Machine-learning estimates for possibly hypothetical materials

With ML-r2SCAN, we obtain for hexagonal intermetallic Be2AlIrPd in P-62m an E_coh of 5.07 eV/atom.

Calculations on orthorhombic magnesium zinc silicide Mg14ZnSi in Amm2 with ML-r2SCAN yield an E_coh of 1.85 eV/atom.

With ML-r2SCAN, we obtain for Hf2Ga6FePt12Rh3 in P4/mmm an E_coh of 5.70 eV/atom.

Calculations on trigonal intermetallic SrCaPd3 in P3m1 with ML-r2SCAN+rVV10 yield an E_coh of 4.02 eV/atom.

Calculations on trigonal PbB12H12 in P31c with ML-r2SCAN yield an E_coh of 4.45 eV/atom.

Calculations on CsKP2O6 in P21/c with ML-r2SCAN yield an E_coh of 4.94 eV/atom.

With ML-r2SCAN, we obtain for rhombohedral Cs2KSbF6 in R3 an E_coh of 3.83 eV/atom.

Calculations on Au2PdGa in F-43m with ML-r2SCAN+rVV10 yield an E_coh of 3.96 eV/atom.